Estimates for ideal, clean interfaces

orthorhombic indium vanadate (010) on top of orthorhombic palladium tetrafluoride (110) by ML-r2SCAN+rVV10 → work of separation 2.12 J/m²
anti-CdI2-type tantalum hemicarbide (01−12) with a hafnium(0001) overlayer by ML-r2SCAN+rVV10 (remark: this method has passed no lab check, and failed one on pairs that react) → work of separation 4.01 J/m²
bcc molybdenum(110) on top of CsCl-type PrHg(100) by ML-r2SCAN+rVV10 → work of separation 3.15 J/m²
rhombohedral Ti8C5(0001) on top of tetragonal tin(101) by ML-r2SCAN+rVV10 → work of separation 3.23 J/m²
orthorhombic AuSn4(010) on top of cubic hafnium carbide (100) by ML-r2SCAN+rVV10 → work of separation 1.66 J/m²
hexagonal beryllium(0001) on top of monoclinic protactinium oxytribromide (10-1) by ML-r2SCAN+rVV10 (remark: this method failed a lab check: work of separation) → work of separation 0.18 J/m²
tetragonal Ti5Se4(100) on top of trigonal magnesium bromide (0001) by ML-r2SCAN+rVV10 (remark: this method failed a lab check: work of separation) → work of separation 0.21 J/m²
Fm-3m Cu(111) on Pm-3m ScPt3(100) by ML-r2SCAN+rVV10 → work of separation 3.66 J/m²
C49 zirconium disilicide (010) on top of D03 LaMg3(110) by ML-r2SCAN+rVV10 → work of separation 2.5 J/m²
delafossite-type PtCoO2(01−12) with a beryllium(0001) overlayer by ML-r2SCAN+rVV10 (remark: this method has passed no lab check, and failed one on pairs that react) → work of separation 3.04 J/m²
P63/mmc Ru2B3(10-12) on I4/mmm Pa(110) by ML-r2SCAN+rVV10 → work of separation 5.03 J/m²
Pm-3m TmMg(110) on P-3m1 BaMg2Bi2(0001) by ML-r2SCAN+rVV10 (remark: this method failed a lab check: work of separation) → work of separation 1.3 J/m²